{"formula": "monoclinic Gd₂Zr₂O₇ (gadolinium zirconate)", "sg": "C2/m", "case": "temperature: 300 K", "xc": "ML-r²SCAN", "κ_lat without phonon-isotope scattering [W/m·K]": 4.7}